These calculated values have been blurred a little, so none is exact

Formula	System	Functional	Migration energy (along [0 0 1]) [eV]
HfO2	Au interstitial in charge state +3, polar orthorhombic	approximate r2SCAN	2.41